At the ML-r2SCAN+rVV10 level, amorphous Si$_{0.7}$Ta$_{0.3}$O$_{2.15}$ (remark: a learned potential made the glass) shows a Young modulus of 68 GPa. At the ML-r2SCAN with HSE06 band edges level, the Ge(110)–Pd$_2$B interface (remark: this method failed a lab check) shows an E$_c$ − E$_F$ at the interface of 0.58 eV. According to ML-r2SCAN+rVV10, the Cd(10$\bar{1}$0)/ML BiOBr junction has a work of separation without relaxation of 0.28 J/m^2. At the ML-r2SCAN meta-GGA level, triclinic Ge3 O11 Ra5(01$\bar{1}$) surface (P$\bar{1}$, No. 2) shows a γ$_{surf}$ of 0.57 J/m^2. According to ML-r2SCAN+rVV10, amorphous Zn$_{0.53}$In$_{0.21}$Zr$_{0.13}$Ga$_{0.13}$O$_{1.3}$ (remark: a learned potential made the glass) has a ΔE$_f$ of -2.00 eV per atom. According to ML-r2SCAN meta-GGA, rhombohedral Mn8 Si1 (R$\bar{3}$m, No. 166) has a ΔE$_f$ of -0.06 eV per atom. At the ML-r2SCAN meta-GGA level, orthorhombic Li2 Sc7 Te2 (Imm2, No. 44) shows a bulk modulus B$_0$ of 56 GPa. According to an ML model of the study of adsorption in HSE06+D4 (starting from r2SCAN+rVV10's structures), the (211) surface of nichromite (nickel chromite) has a H adsorption energy (HSE06+D4) of -1.10 eV. According to ML-r2SCAN meta-GGA, amorphous silicon tantalum lanthanum oxynitride (Ta/(Si+Ta+La) = 0.35, La/(Si+Ta+La) = 0.2, N/(N+O) = 0.47) (remark: a learned potential made the glass) has a static relative permittivity of 16.4. According to an ML model of a learned potential, amorphous Si96Ta4 oxide has a density ρ of 2.39 g cm⁻³. According to ML-r2SCAN meta-GGA, Co$_{0.68}$Si$_{0.22}$Cr$_{0.1}$ glass (remark: a learned potential made the glass; the modulus is about 15% above a fully relaxed glass's) has a Young modulus of 172 GPa. At the ML-r2SCAN meta-GGA level, Tc in Ni at 400 K shows a Gibbs energy of GB segregation of -0.23 eV.